# Machine-learning estimates for materials that may not exist

Q: What does ML-r²SCAN+rVV10 give for a stack of two YSe₃ monolayers (remark: this method failed a lab check)?
A: The interlayer separation energy is 0.37 J m⁻².

Q: What does ML-r²SCAN give for hexagonal Ru-Ir-Ga compound Ru₃IrGa₄ (P6₃/mmc, No. 194)?
A: The formation enthalpy is -0.3 eV/atom.

Q: What does ML-r²SCAN give for cubic LiBa₂BrO₆ (Fm3̄m, No. 225)?
A: The electronic contribution to the dielectric constant from r2SCAN is 3.9.

Q: What does ML-r²SCAN give for a-MgAlOxNy (Mg:Al = 51:49, O:N = 53:47) (remark: a learned potential made the glass)?
A: The static dielectric constant ε_0 is 10.

Q: What does ML-HSE06+SOC give for Ge/GaAs0.625P0.375 on GaP(110) (remark: this method failed a lab check)?
A: The conduction band offset (GaAs₀.₆₂₅P₀.₃₇₅ relative to Ge) is 0.4 eV.

Task: estimate the ML-GGA-PBEsol result for tetragonal Sr-Rh-Ga compound SrRhGa₆ (P4/mmm, No. 123).
Answer: estimated band-gap energy 0.0 eV

Task: estimate the ML-r²SCAN result for monoclinic LaSc₇BN₉ (Cm, No. 8).
Answer: bulk modulus B 182 GPa

Task: estimate the ML-r²SCAN+rVV10 result for a stack of two YAgP₂Se₆ monolayers (remark: this method failed a lab check).
Answer: interlayer separation energy 0.25 J m⁻²